Ba2Pd4Ru4Se9S9 [Pmmn] / ML-r²SCAN / static relative permittivity 20.4
tetragonal Sn₃NiBa [#107] / ML-r²SCAN / ωp 4.07 eV
orthorhombic CoY₂O₄ [#64] / ML-r²SCAN / K0 157 GPa
rhombohedral Ru₄Mn₃Tb₂B₆ [#166] / ML-r²SCAN / K0 178 GPa